README: all listed values are machine-learned estimates of what the stated method would give and should not be cited as calculations or measurements. Some random noise has been added.

Result for potassium(110) on molybdenum monocarbide (10-11) (tungsten carbide type) with a sheet density of 6.6e14 hydrogen atoms per cm² trapped beneath the film (remark: not checked against measurements), surrogate DFT-r2SCAN level, relaxed work of adhesion: 0.6 J m⁻².
System: the interface between rhodium(111) and yttrium fluoride (010) (β-YF3 type) containing aluminum at a coverage of 1/2 ML (remark: this method failed a lab check: a work of adhesion's change between two substrates); functional: surrogate r2SCAN+rVV10; relaxed work of separation: 0.4 J m⁻².
The binding energy (positive if they attract) (between neutral defects) obtained with surrogate DFT-HSE06 for the Li–Sr complex (Li(i)–Sr(Si)) in silicon-I is 1.50 eV.
Surrogate DFT-r2SCAN puts the work of separation (relaxed separated slabs minus the joined interface, per unit area, with the impurity on its preferred side) for an interface holding sulfur at a coverage of 0.85 ML between gold(111) and zirconia(001) (baddeleyite structure) (remark: not checked against measurements) at 0.1 J m⁻².
Surrogate DFT-HSE06 | the Sb4V cluster in diamond cubic Si (Fd-3m) | vacancy-dopant cluster binding energy (amount by which the neutral cluster lies below all its isolated neutral parts) | 6.14 eV
Note that the surrogate DFT-HSE06 binding energy (positive if they attract) (between neutral defects) for the carbon–fluorine complex (C<sub>i</sub>–F<sub>Ge</sub>) in zinc-blende SiGe (an ordered alloy) is 3.15 eV.
The entry for Pt on Si's site next to interstitial Li in zinc-blende SiGe (F-43m, an ordered alloy) records the surrogate DFT-HSE06 binding energy of the complex for neutral defects (positive = bound) as 1.73 eV.
For an O self-interstitial adjacent to Hf in an interstitial position in A-lanthana, the surrogate DFT-HSE06 binding energy (neutral defects, positive means attraction) is about 4.1 eV.
Here the stepwise interstitial binding energy for the Ga2V complex in diamond cubic Si (Fd-3m) with a single hafnium interstitial attached (remark: all defects neutral) is given by surrogate DFT-HSE06 as 2.60 eV.
